Wherever a method is named below, the value is a machine-learned estimate of what it would give, not a calculation or measurement. Some random noise has been added.

Note on an interface holding 11.0 atoms/nm² of H between Ta(110) and NaCl(001) (rock salt structure) (remark: this method failed a lab check: a work of adhesion's change between two substrates): separation energy per unit area (after relaxation, impurity kept on the side that minimizes the energy) with ML-predicted r2SCAN+rVV10 is 0.3 J/m2.
The table lists the ML-predicted r2SCAN+rVV10 work of separation (relaxed separated slabs minus the joined interface, per unit area, with the impurity on its preferred side) for Os(0001) on TiSi2(010) (C54 structure) with 4.9 F atoms per square nanometre trapped beneath the film (remark: this method has passed no lab check, and failed one on pairs that react) as 2.3 J/m².
For Pt substituting for Si and one P atom in place of a host Ge atom in adjacent positions in the SiGe lattice (remark: all defects neutral), ML-predicted HSE06 gives the binding energy as 1.6 eV.
Entry for the nearest-neighbour pair of one Zn atom in an interstitial position and As occupying one O site in SnO2 (P42/mnm) (remark: all defects neutral): ML-predicted HSE06 pairwise binding energy = 0.99 eV.
Modelling Ge with the N_i defect sitting right next to Cl on the Ge sublattice with ML-predicted HSE06, one finds that the pair binding energy (neutral charge states, negative if unbound) is 2.18 eV.
Going by ML-predicted HSE06, the neutral complex binding energy for a vacancy on the Hf sublattice and Cr substituting for Hf on neighbouring sites in polar orthorhombic HfO2 should be 1.8 eV.
This section concerns the nearest-neighbour configuration of an interstitial Ta atom and Fe substituting for Ge in germanium, whose binding energy (neutral pair relative to its separate neutral parts, positive if bound) in ML-predicted HSE06 is 2.9 eV.
For Cr on the Si sublattice paired with the Nb-on-Ge substitution at nearest-neighbour distance in SiGe, the neutral binding energy (referenced to the two isolated neutral defects, positive if pairing is favoured) expected from ML-predicted HSE06 is 2.4 eV.
For the 1NN complex of a vacancy on the W sublattice with the Mn interstitial in bulk 2H-WS2, we find the ML-predicted HSE06 neutral binding energy (referenced to the two isolated neutral defects, positive if pairing is favoured) to be 4.4 eV.
Based on ML-predicted HSE06, the pair binding energy (neutral charge states, negative if unbound) for a monovacancy and Nb at a site normally held by Ge on neighbouring sites in germanium is estimated at 2.4 eV.
Note that the ML-predicted HSE06 pair binding energy (energy of the isolated neutral defects minus that of the neutral pair) for interstitial Fe next to Bi substituting for O in β-Ga2O3 is about 1.6 eV.
When NiAl(110) on anti-CdI2-type Ta2C(01-12) with F at a dose of 8.8e14 cm^-2 trapped beneath the film (remark: not checked against measurements) is treated with ML-predicted r2SCAN, the work of separation is 0.8 J/m2.
